# Machine-learning estimates for real and hypothetical materials (not first-principles results)

Calculations on orthorhombic Al3O5 (aluminum oxide) in Immm (temperature: 300) with ML-r2SCAN+rVV10 yield a mean κ_lat at 300 K with no phonon–isotope scattering (r2SCAN phonon BTE) of 25.6 W/mK.
With ML-r2SCAN meta-GGA, we obtain for a-Zr–Hf–B (64 at.% Zr, 15 at.% Hf and 21 at.% B) (remark: a learned potential made the glass) an energy of formation of -0.10 eV atom⁻¹.
Calculations on a neutral missing Si atom in orthorhombic BaSiO3 in Pnma (Si-rich limit) with ML-r2SCAN meta-GGA yield an energy of formation of 12.28 eV.
Calculations on tetragonal La-Y-Mn-Al compound LaYMnAl in P4mm with ML-r2SCAN meta-GGA yield a plasma frequency of 3.08 eV.
With ML-r2SCAN+rVV10, we obtain for orthorhombic LiCu3S2 (lithium copper sulfide) in Ibam a mean κ_lat at 300 K with no phonon–isotope scattering (r2SCAN phonon BTE) of 1.69 W/mK.
Calculations on Sc2Cr3WAu3 in Cc with ML-r2SCAN meta-GGA yield an incompressibility of 123 GPa.
With ML-r2SCAN+rVV10, we obtain for a stack of two TlTe monolayers (remark: this method failed a lab check) a work of separation W_sep of 0.361 J/m2.
With ML-r2SCAN meta-GGA, we obtain for the (2-1-13) surface plane of rhombohedral RbBiNb4O12 (rubidium bismuth niobium oxide) in R3 an E_vac − E_VBM of 6.80 eV.
Calculations on amorphous Si47Al33Zr20 oxynitride with 60% N with ML-r2SCAN+rVV10 (remark: a learned potential made the glass) yield a density ρ of 3.60 g/cc.
With ML-r2SCAN on a learned potential's paths, we obtain for O migration by the vacancy mechanism in GdYH2O2 in C2 (charge: 1, path: the easiest) a diffusion energy barrier of 1.24 eV.
With ML-r2SCAN meta-GGA, we obtain for the (11-21) surface of Sr3AsP2 in P-62m a specific surface energy of 0.82 J/m2.
With ML-HSE06 hybrid DFT, we obtain for orthorhombic Ag3NbO2S2 in Cmm2 a high-frequency dielectric constant ε∞ of 4.90.
With ML-HSE06 hybrid DFT, we obtain for orthorhombic Zn2GaPN4 in Pmn21 an estimated energy band gap of 3.70 eV.
Calculations on the (0001) surface of Sr2Zn9Si6O23 in R3m (from the bulk band edges) with ML-HSE06 hybrid DFT yield an E_vac − E_VBM of 6.70 eV.
With ML-r2SCAN meta-GGA, we obtain for an isolated Si solute atom in cubic Hg in Fm-3m a solution energy referenced to the solute's elemental chemical potential of 1.11 eV.
Calculations on a dilute Ta solute in Ag in Fm-3m with ML-r2SCAN meta-GGA yield a solution energy referenced to the solute's elemental chemical potential of 2.21 eV.